Estimates, from a fitted model

It is known that AlIr3Si [P4mm] has an ML-estimated electrical resistivity of 116 μΩ cm. The ML-estimated electrical resistivity of Ni2PbGa has a value of 48.9 μΩ cm.